Machine-learning estimates, not calculations

With surrogate r²SCAN+rVV10, we obtain for V$_8$N (110) (P4$_2$/mnm)/TiGe$_2$ (111) (Fddd) an ideal work of separation of 3.9 J/m^2.
Calculations on Ce(001) on C-ended WC(0001) (tungsten carbide structure) with surrogate r²SCAN+rVV10 (remark: this method has passed no lab check, and failed one on pairs that react) yield an ideal work of separation of 6.1 J/m^2.